Surrogate-model predictions

Formula  Symmetry  Case  Functional  Remark  Result
alpha-gallium nitride  -  copper-indium pair (Cu(Ga)–In(Ga))  ML-predicted HSE06 hybrid DFT  shallow levels aren't counted  (-/2-) thermodynamic transition level above the valence band edge 1.77 eV
A-type lanthanum oxide  -  germanium-sodium pair (Ge(La)–Na(La))  ML-predicted HSE06 hybrid DFT  shallow levels aren't counted  (3-/5-) thermodynamic transition level above the valence band edge 4.76 eV
4H-SiC  P63mc  Sn on Si's site next to a vacancy of C  surrogate HSE06 hybrid DFT  shallow levels aren't counted  (2+/+) thermodynamic transition level above the valence band edge 1.46 eV
monoclinic HfO2  P21/c  Al on Hf's site next to interstitial N  estimated HSE06 hybrid DFT  shallow levels aren't counted  (+/0) thermodynamic transition level above the valence band edge 2.59 eV